ML estimates for possibly hypothetical materials.

Mg3AgSn2 in #123, (0 0 1) facet
functional: ML-r2SCAN
E_surf: 0.60 J/m²